Surrogate-model predictions

{"compound": "MoSi2(110)/PtSe2(0001) junction", "method": "ML-estimated r²SCAN+rVV10", "work of separation W_sep [J m-2]": 0.98}
{"compound": "BaCO3(101)/CaWO4(001) junction", "method": "ML-estimated r²SCAN+rVV10", "work of separation W_sep [J m-2]": 0.73}
{"compound": "Ni3P(110)/NbRh3(110) junction", "method": "ML-estimated r²SCAN+rVV10", "work of separation W_sep [J m-2]": 3.5}
{"compound": "Fm-3m La(111) on Pna21 CdP2(100)", "method": "ML-estimated r²SCAN+rVV10", "remark": "this method failed a lab check: work of separation", "work of separation W_sep [J m-2]": 1.75}